Q: What does ML-r²SCAN give for B$_3$InS$_2$Si (R-3m, rhombohedral)?
A: The shear modulus is 37.3 GPa.